Estimates for ideal, clean interfaces

R-3m RbTmO2(0001) on Pnma SrHfO3(001) | ML-estimated r²SCAN+rVV10 | ideal work of separation (W_sep): 0.29 J m⁻²
Im-3m Ta(110) on Fd-3m YIr2(110) | ML-estimated r²SCAN+rVV10 | ideal work of separation (W_sep): 4.98 J m⁻²
P4132 Ta3Al2C(100) on Fm-3m Rb2PtCl6(100) | ML-estimated r²SCAN+rVV10 (remark: this method failed a lab check: work of separation) | ideal work of separation (W_sep): 0.84 J m⁻²
HoAs(100) (Fm-3m)/Si3Ge(112) (P-4m2) [diamond structure (110)] | ML-estimated r²SCAN+rVV10 (remark: this method failed a lab check: work of separation) | ideal work of separation (W_sep): 1.34 J m⁻²
Pd(001) on Sr-ended SrMoO3(001) (cubic perovskite structure) | ML-estimated r²SCAN+rVV10 (remark: this method has passed no lab check, and failed one on pairs that react) | separation work: 1.72 J m⁻²
MgAu(110) (Pm-3m)/Bi(0001) (R-3m) | ML-estimated r²SCAN+rVV10 | ideal work of separation (W_sep): 0.78 J m⁻²
Cd(0001) on SiC(10−10) (4H type) | ML-estimated r²SCAN+rVV10 (remark: this method failed its lab check) | separation work: 1.75 J m⁻²
Zr5Al3C(10-10) (P63/mcm)/CrB4(101) (Pnnm) | ML-estimated r²SCAN+rVV10 | ideal work of separation (W_sep): 3.52 J m⁻²
Pm-3m TmAu(110) on Pnma LaInO3(100) | ML-estimated r²SCAN+rVV10 (remark: this method failed a lab check: work of separation) | ideal work of separation (W_sep): 2.28 J m⁻²
R-3m KLaS2(10-14) on Fd-3m Si(100) | ML-estimated r²SCAN+rVV10 | ideal work of separation (W_sep): 0.82 J m⁻²
MoTe2(0001) (P63/mmc)/SrHBr(001) (P4/nmm) | ML-estimated r²SCAN+rVV10 | ideal work of separation (W_sep): 0.22 J m⁻²
Tm(0001) (P63/mmc)/Pt2Te3(0001) (R-3m) | ML-estimated r²SCAN+rVV10 | ideal work of separation (W_sep): 2.34 J m⁻²
Rh2P(110) (Fm-3m)/Cu(110) (Fm-3m) | ML-estimated r²SCAN+rVV10 | ideal work of separation (W_sep): 2.83 J m⁻²
LaZn5(10-10) (P6/mmm)/GdSb(100) (Fm-3m) | ML-estimated r²SCAN+rVV10 | ideal work of separation (W_sep): 1.63 J m⁻²
Ce(111) on ζ-Fe2N-type Mo2C(101) | ML-estimated r²SCAN+rVV10 (remark: this method has passed no lab check, and failed one on pairs that react) | separation work: 3.83 J m⁻²
Er(0001) (P63/mmc)/MgAu(111) (Pm-3m) | ML-estimated r²SCAN+rVV10 | ideal work of separation (W_sep): 2.83 J m⁻²